Surrogate-model predictions

## zinc-blende SiC, vacant Si site paired with a P-on-Si substitution
ML-estimated HSE results
association energy (positive = bound) for (P_Si–Va_Si)^{0} from P_Si^{+1} + Va_Si^{-1}: 0.7 eV

## m-HfO2, N interstitial paired with the Li interstitial
estimated HSE results
association energy (positive = bound) for (Li_i–N_i)^{0} from Li_i^{+1} + N_i^{-1}: 0.64 eV

## wurtzite GaN (P63mc), K on Ga's site next to interstitial N
estimated HSE results
association energy (positive = bound) for Fermi energy at the valence band edge: 1.92 eV

## θ-Al2O3 (C2/m), I on O's site next to interstitial Li
ML-HSE results
association energy (positive = bound) for neutral pair from neutral constituents: 2.05 eV

## wurtzite AlN (P63mc), Fe on Al's site next to a vacancy of N
estimated HSE results
association energy (positive = bound) for Fermi energy at mid-gap: 1.17 eV

## monoclinic ZrO2, Ni interstitial paired with an Y-on-Zr substitution
estimated HSE results
association energy (positive = bound) for (Y_Zr–Ni_i)^{-2} from Y_Zr^{-1} + Ni_i^{-1}: 0.09 eV

## GaAs, vanadium interstitial paired with a Sc-on-Ga substitution
ML-HSE results
association energy (positive = bound) for (Sc_Ga–vanadium_i)^{+2} from Sc_Ga^{0} + vanadium_i^{+2}: 0.21 eV

## Si, Zn substitutional paired with a Lu substitutional
surrogate HSE results
association energy (positive = bound) for (Lu_Si–Zn_Si)^{0} from Lu_Si^{0} + Zn_Si^{0}: 1.83 eV